{"compound": "AgNb6In2", "space_group": "#166", "method": "ML-r²SCAN", "intraband plasma frequency [eV]": 3.32}
{"compound": "Ta2NbRh", "space_group": "#40", "method": "ML-r²SCAN, from the Fermi surface", "average plasma frequency ω_p [eV]": 3.82}
{"compound": "Zr5InGaBi", "space_group": "#51", "method": "ML-r²SCAN", "intraband plasma frequency [eV]": 2.68}
{"compound": "MgGa2As", "space_group": "#123", "method": "ML-r²SCAN", "intraband plasma frequency [eV]": 8.12}
{"compound": "TaMn13AlCrFe", "space_group": "#119", "method": "ML-r²SCAN", "intraband plasma frequency [eV]": 1.88}
{"compound": "La6RuSe5", "space_group": "#12", "method": "ML-r²SCAN+rVV10", "intraband plasma frequency [eV]": 1.77}
{"compound": "Y2Co2In3", "space_group": "#12", "method": "ML-r²SCAN", "intraband plasma frequency [eV]": 2.46}
{"compound": "Ce5Nb3Sn3Se3", "space_group": "#193", "method": "ML-r²SCAN", "intraband plasma frequency [eV]": 1.57}
{"compound": "Lu4SbSe2", "space_group": "Cmmm", "method": "ML-r²SCAN", "intraband plasma frequency [eV]": 2.93}
{"compound": "MgCoNiP2", "space_group": "I-4m2", "method": "ML-r²SCAN", "intraband plasma frequency [eV]": 4.09}
{"compound": "Ba4GeBr3", "space_group": "#13", "method": "ML-r²SCAN+rVV10", "intraband plasma frequency [eV]": 2.54}
{"compound": "C16H8Br4I3S12", "space_group": "#2", "method": "ML-r²SCAN+rVV10", "intraband plasma frequency [eV]": 0.77}
{"compound": "Sr2LiFeBi3O7", "space_group": "P-1", "method": "ML-r²SCAN", "intraband plasma frequency [eV]": 1.58}
{"compound": "La18Ti10Mn3Rh5", "space_group": "#127", "method": "ML-r²SCAN", "intraband plasma frequency [eV]": 1.67}
{"compound": "Sc7Ni5AgGe2Rh3", "space_group": "#164", "method": "ML-r²SCAN", "intraband plasma frequency [eV]": 3.05}
{"compound": "HoRh4P2", "space_group": "#136", "method": "ML-r²SCAN", "intraband plasma frequency [eV]": 3.39}
{"compound": "BaLa3P", "space_group": "#221", "method": "ML-r²SCAN+rVV10", "intraband plasma frequency [eV]": 2.88}
{"compound": "La2Ti2ZnGa3Au2", "space_group": "#123", "method": "ML-r²SCAN", "intraband plasma frequency [eV]": 2.41}
{"compound": "Mg2WRh5B2", "space_group": "#127", "method": "ML-r²SCAN", "intraband plasma frequency [eV]": 3.27}
{"compound": "Ca7AlAgGe6Pb3", "space_group": "#1", "method": "ML-r²SCAN", "intraband plasma frequency [eV]": 1.51}
{"compound": "Zr5Pd4Au", "space_group": "Imm2", "method": "ML-r²SCAN", "intraband plasma frequency [eV]": 3.55}
{"compound": "BaZr2Sc3AlSn5Au", "space_group": "I4mm", "method": "ML-r²SCAN", "intraband plasma frequency [eV]": 2.83}
{"compound": "Mg3Zn2Sn9", "space_group": "Immm", "method": "ML-r²SCAN", "intraband plasma frequency [eV]": 5.86}
{"compound": "HfLa3Ni4", "space_group": "#71", "method": "ML-r²SCAN", "intraband plasma frequency [eV]": 3.47}